Machine-learning estimates, not calculations

| Formula | Space group | Case | Functional | Remark | Result |
|---|---|---|---|---|---|
| monoclinic HfO2 | P21/c | Ni on Hf's site next to Si on Hf's site | estimated DFT-HSE06 | shallow levels aren't counted | trap level Et − Ev (4-/3-) 5.37 eV |
| 3C-SiC | - | O_{i} migration, 2- charge state | ML-DFT-r2SCAN | - | migration barrier 2.89 eV |